{"formula": "ML MoSSe (Se side down)/TaC (100) interface", "xc": "ML-r2SCAN+rVV10", "unrelaxed work of separation [J/m²]": 0.64}
{"formula": "ML PdSe2/CoSi2 (111) interface", "xc": "ML-r2SCAN+rVV10", "unrelaxed work of separation [J/m²]": 2.07}
{"formula": "ML SnS/Ir (110) interface", "xc": "ML-r2SCAN+rVV10", "unrelaxed work of separation [J/m²]": 3.60}
{"formula": "monolayer ZrNCl on Ti2CCl2", "xc": "ML-r2SCAN+rVV10", "unrelaxed work of separation [J/m²]": 0.23}
{"formula": "ML MoSSe (S side down)/NiTe2 interface", "xc": "ML-r2SCAN+rVV10", "unrelaxed work of separation [J/m²]": 0.30}
{"formula": "ML MoSe2/ZrSiSe interface", "xc": "ML-r2SCAN+rVV10", "unrelaxed work of separation [J/m²]": 0.29}
{"formula": "ML Sb2Te3/Sb (0001) interface", "xc": "ML-r2SCAN+rVV10", "unrelaxed work of separation [J/m²]": 0.32}
{"formula": "ML SnSe2/Co (0001) interface", "xc": "ML-r2SCAN+rVV10", "unrelaxed work of separation [J/m²]": 3.30}
{"formula": "ML MoSi2N4/Td-WTe2 interface", "xc": "ML-r2SCAN+rVV10", "unrelaxed work of separation [J/m²]": 0.26}
{"formula": "ML BiOBr/graphite interface", "xc": "ML-r2SCAN+rVV10", "unrelaxed work of separation [J/m²]": 0.26}
{"formula": "ML BiOCl/Ta (100) interface", "xc": "ML-r2SCAN+rVV10", "unrelaxed work of separation [J/m²]": 1.06}
{"formula": "ML MoS2/W (110) interface", "xc": "ML-r2SCAN+rVV10", "unrelaxed work of separation [J/m²]": 1.91}